Machine-learning estimates, not calculations

| compound | functional | remark | work of separation [J/m²] |
|---|---|---|---|
| trigonal SrMg2N2(10-11)/cubic pyrochlore Ca2Ta2O7(110) | ML-r²SCAN+rVV10 | - | 1.24 |
| cubic Fe(110)/tetragonal TiSb2(112) | ML-r²SCAN+rVV10 | - | 3.2 |
| B2O3(01−11) covered by Ca(001) | ML-r²SCAN+rVV10 | this method failed a lab check: a work of adhesion's change between two substrates | 0.79 |
| orthorhombic InSbS3(001)/ε-GaSe(0001) | ML-r²SCAN+rVV10 | - | 0.2 |
| rhombohedral B13C2(0001)/cubic ScAl3(111) | ML-r²SCAN+rVV10 | - | 3.51 |
| fcc Cu(111)/B2 TlCl(100) | ML-r²SCAN+rVV10 | this method failed a lab check: work of separation | 0.59 |
| orthorhombic Cu2GeTe3(010)/rock-salt ThGe(100) | ML-r²SCAN+rVV10 | - | 1.15 |
| cubic BaO(100)/tetragonal PbF4(001) | ML-r²SCAN+rVV10 | - | 1.15 |
| hexagonal ZrNi3(10-10)/orthorhombic YGe(001) | ML-r²SCAN+rVV10 | - | 3.1 |
| cubic YbHg(110)/hexagonal AlN(11-20) | ML-r²SCAN+rVV10 | this method failed a lab check: work of separation | 1.41 |
| cubic VH2(110)/orthorhombic Sr3GeO(100) | ML-r²SCAN+rVV10 | this method failed a lab check: work of separation | 1.16 |
| orthorhombic YGe3(001)/cubic CaS(100) | ML-r²SCAN+rVV10 | this method failed a lab check: work of separation | 0.65 |
| P213 PdGa(100) on P4/nmm BaHI(001) | ML-r²SCAN+rVV10 | this method failed a lab check: work of separation | 0.5 |
| orthorhombic CaTi2O4(001)/cubic OsSi(100) | ML-r²SCAN+rVV10 | this method failed a lab check: work of separation | 2.39 |
| orthorhombic IrGe(001)/cubic ScSe(100) | ML-r²SCAN+rVV10 | - | 1.95 |
| cubic HfN(100)/rutile-type CoF2(100) | ML-r²SCAN+rVV10 | this method failed a lab check: work of separation | 2.44 |
| Bi2O3(−101) covered by TiN(001) | ML-r²SCAN+rVV10 | this method failed a lab check: a work of adhesion's change between two substrates | 1.26 |
| fcc Cu(100)/hexagonal Ti(10-10) | ML-r²SCAN+rVV10 | - | 4.02 |
| Fm-3m Mg2Si(111) on Cmc21 Cs2S3(110) | ML-r²SCAN+rVV10 | - | 0.33 |
| TiSi2(001) (Fddd)/cubic MgAg(111) | ML-r²SCAN+rVV10 | - | 2.17 |
| hexagonal Ti2AlC(0001)/trigonal Mg4Ta2O9(0001) | ML-r²SCAN+rVV10 | this method failed a lab check: work of separation | 2.37 |
| cubic OsSi(100)/orthorhombic Ag2GeS3(100) | ML-r²SCAN+rVV10 | - | 1.92 |
| β-Li3Sb(111)/tetragonal BaTiO3(210) | ML-r²SCAN+rVV10 | - | 1.51 |
| tetragonal Hf2Ge(112)/hexagonal Mg(10-10) | ML-r²SCAN+rVV10 | - | 2.36 |
| Fm-3m Ni(111) on I4/mmm Pr2O2Te(101) | ML-r²SCAN+rVV10 | this method failed a lab check: work of separation | 1.27 |
| orthorhombic TiSi(001)/monoclinic Cu6Sn5(001) | ML-r²SCAN+rVV10 | - | 2.37 |
| orthorhombic ScGe(010)/hexagonal LaCu2(0001) | ML-r²SCAN+rVV10 | - | 2.34 |
| cubic ZrRh3(110)/chalcopyrite CaGeN2(001) | ML-r²SCAN+rVV10 | this method failed a lab check: work of separation | 2.97 |
| I4/mcm Ni2B(101) on I4/mmm In(101) | ML-r²SCAN+rVV10 | - | 2.67 |
| WSi2(110) covered by Ni(111) | ML-r²SCAN+rVV10 | this method has passed no lab check, and failed one on pairs that react | 4.5 |
| Im-3m Nb(100) on Fm-3m Pd(100) | ML-r²SCAN+rVV10 | - | 4.64 |
| YVO4(110) covered by Ga(010) | ML-r²SCAN+rVV10 | this method failed a lab check: a work of adhesion's change between two substrates | 0.61 |